Estimates for ideal, clean interfaces

Compound  Functional  Interfacial work of separation [J m-2]
face-centered cubic Ag(100) grown on tetragonal TiGa<sub>3</sub>(101)  surrogate r2SCAN+rVV10  2.12